ML estimates for possibly hypothetical materials:

## trigonal Ti3Tc2Al in #164
ML-PBEsol + spin-orbit coupling results
intrinsic resistivity at 300 K: 28.9 μΩ cm